These notes report only estimates from a machine-learned model of what the named methods would give, not calculations or measurements. Some random noise has been added.

Q: What is the surrogate HSE06 binding energy E_b (neutral pair from neutral constituents, isolated defects minus complex) for the manganese–copper complex (Mn_Ge–Cu_i) in zinc-blende Si0.5Ge0.5 (alloy with ordered site occupancy)? A: 1.91 eV.
For reference, the surrogate HSE06 association energy (energy released on pairing) for neutral defects for Mg incorporated on the Si sublattice next to Be incorporated on the Ge sublattice in zinc-blende Si₀.₅Ge₀.₅ (an ordered alloy) is about 0.9 eV.
With the surrogate HSE06 functional, the incremental interstitial binding energy for Ge containing an extra Ta atom between lattice sites attached to the vacancy-centred Se2V cluster (remark: all defects neutral) works out to about 2.42 eV.
Note on the vacancy-dopant cluster Te3AlV in diamond cubic Si (Fd-3m) (remark: all defects neutral): overall binding energy with surrogate HSE06 is 9.7 eV.
Result for a vacancy whose nearest neighbours include four C in diamond cubic Si (Fd-3m), surrogate HSE06 level, cluster binding energy (isolated neutral vacancy and dopants minus the neutral cluster): 2.10 eV.
Q: What is the surrogate HSE06 total binding energy for a monovacancy with two Mg and one N substituted in its first shell in Si (remark: all defects neutral)? A: 6.1 eV.
Modelling interstitial Mo next to interstitial Mo in diamond cubic Si (Fd-3m) with surrogate HSE06, one finds that the binding energy for neutral defects (positive means attraction) is 1.2 eV.
With the surrogate HSE06 functional, the binding energy E$_b$ (neutral defects, positive = bound) for a Ni dopant on a Si site adjacent to an Y dopant on a Ge site in zinc-blende Si$_{0.5}$Ge$_{0.5}$ (F$\bar{4}$3m, an ordered alloy) works out to about 2.0 eV.
When C(Si)–Cd(Si) in zinc-blende SiGe (chemically ordered alloy) is treated with surrogate HSE06, the pair binding energy for neutral defects (positive = bound) is about 0.3 eV.
For the Sb_{Ge}–Hf_{Ge} center in zinc-blende Si0.5Ge0.5 (modeled as an ordered alloy), we find the surrogate HSE06 E_bind (neutral pair from neutral constituents, energy released on pairing) to be about 0.49 eV.
Property: pairing energy for neutral pair from neutral constituents (energy cost of separating the pair); system: the Zr-Ta pair (Zr_Ge–Ta_Ge) in diamond-cubic germanium; surrogate HSE06 value: 2.1 eV.
The predicted sequential binding energy (energy with which the preformed neutral cluster holds one further neutral interstitial) for Fe at an interstitial site held at a cluster of one Sb substituted next to a vacancy in germanium, using surrogate HSE06, is about 3.4 eV.
Entry for a vacancy decorated with four Ge on adjacent substitutional sites in diamond cubic Si (Fd-3m) with an interstitial Al atom attached (remark: all defects neutral): surrogate HSE06 incremental interstitial binding energy = about 6.1 eV.
For the iron–manganese complex (FeSi–MnSi) in silicon-I, the surrogate HSE06 binding energy (positive if they attract) (between neutral defects) is about 1.4 eV.
